Estimated by a model fitted to DFT

Crystal  Space group  Case  Method  Remark  Result
rutile GeO2  P4_2/mnm  complex formed by magnesium incorporated on the germanium sublattice and iron incorporated on the germanium sublattice  ML-estimated HSE06  shallow levels aren't counted  transition level below conduction band (+1/0) 3.29 eV
2H-MoS2  P6_3/mmc  complex formed by tungsten incorporated on the molybdenum sublattice and silicon incorporated on the molybdenum sublattice  estimated HSE06  shallow levels aren't counted  transition level below conduction band (-1/-2) 0.59 eV
wurtzite GaN  P6_3mc  complex formed by interstitial fluorine and hafnium incorporated on the gallium sublattice  ML-estimated HSE06  shallow levels aren't counted  transition level below conduction band (+2/+1) 2.99 eV
tetragonal rutile SnO2  -  complex formed by nitrogen incorporated on the oxygen sublattice and chlorine incorporated on the oxygen sublattice  ML-predicted HSE06  shallow levels aren't counted  transition level below conduction band (+1/0) 1.02 eV